Learned estimates of DFT results for known or invented materials

Within ML-r2SCAN+rVV10 with HSE06 band edges, the tetragonal ThOS(001)/mullite-type Bi2Al4O9(001) heterointerface, fit 2 is found to have a valence band step from Bi2Al4O9 to ThOS of -0.39 eV.
Within ML-r2SCAN+rVV10 with HSE06 band edges, P-3m1 HfS2(0001) on Fdd2 PtF4(010), fit 2 is found to have a valence band step from PtF4 to HfS2 of 2.17 eV.
P41212 TeO2(101) on P21/m TiS3(001) was studied in ML-r2SCAN+rVV10 with HSE06 band edges, where its valence band step from TiS3 to TeO2 equals -0.95 eV.
the cubic antiperovskite K3AuO(110)/monoclinic Cu2SnS3(010) heterointerface was studied in ML-r2SCAN+rVV10 with HSE06 band edges, where its valence band step from Cu2SnS3 to K3AuO equals -0.01 eV.
the cubic RbAu(110)/cubic YNiBi(100) heterointerface was studied in ML-r2SCAN+rVV10 with HSE06 band edges, where its valence band step from YNiBi to RbAu equals -0.78 eV.
Within ML-r2SCAN+rVV10 with HSE06 band edges, the rhombohedral MgTiO3(0001)/hexagonal SrCuAs(11-20) heterointerface, fit 2 is found to have a valence band step from SrCuAs to MgTiO3 of -4.74 eV.
the orthorhombic SrNb6O16(010)/P2S3(001) (C2/m) heterointerface was studied in ML-r2SCAN+rVV10 with HSE06 band edges, where its valence band step from P2S3 to SrNb6O16 equals -1.86 eV.
Within ML-r2SCAN+rVV10 with HSE06 band edges, the columbite CaNb2O6(010)/cubic ScF3(100) heterointerface is found to have a valence band step from ScF3 to CaNb2O6 of 2.11 eV.
Within ML-r2SCAN+rVV10 with HSE06 band edges, the γ-Bi2MoO6(100)/rhombohedral Bi2Te3(0001) heterointerface is found to have a valence band step from Bi2Te3 to Bi2MoO6 of -2.12 eV.
Pna21 ZnCl2(100) on Pnma CaSc2O4(001), fit 2 was studied in ML-r2SCAN+rVV10 with HSE06 band edges, where its valence band step from CaSc2O4 to ZnCl2 equals -0.76 eV.
Within ML-r2SCAN+rVV10 with HSE06 band edges, the trigonal CaCd2P2(0001)/monoclinic Gd3BiO3(001) heterointerface (remark: 4f levels left out) is found to have a valence band step from Gd3BiO3 to CaCd2P2 of -1.48 eV.
the tetragonal AgAlS2(101)/monoclinic Pb2O3(100) heterointerface was studied in ML-r2SCAN+rVV10 with HSE06 band edges, where its valence band step from Pb2O3 to AgAlS2 equals 0.45 eV.
the trigonal MgBr2(0001)/NaCl-type LuN(100) heterointerface was studied in ML-r2SCAN+rVV10 with HSE06 band edges, where its valence band step from LuN to MgBr2 equals -4.47 eV.
the orthorhombic YF3(111)/tetragonal InGaAs2(112) [zincblende (110)] heterointerface was studied in ML-r2SCAN+rVV10 with HSE06 band edges, where its valence band step from InGaAs2 to YF3 equals -6.15 eV.
Pn-3m Cu2O(110) on P-3m1 Nd2O2Se(0001) was studied in ML-r2SCAN+rVV10 with HSE06 band edges (remark: 4f levels left out), where its valence band step from Nd2O2Se to Cu2O equals 0.28 eV.
the orthorhombic GeSe(100)/monoclinic Al2Ge2O7(100) heterointerface was studied in ML-r2SCAN+rVV10 with HSE06 band edges, where its valence band step from Al2Ge2O7 to GeSe equals 3.63 eV.